Surrogate-model predictions

compound  method  remark  ideal work of separation [J m⁻²]
Cmcm Hf3AlN(001) on P-3m1 PtSe2(0001)  ML-r²SCAN+rVV10  -  1.94
RuAl2(001) with a platinum(100) overlayer  ML-r²SCAN+rVV10  this method failed a lab check: work of separation  4.54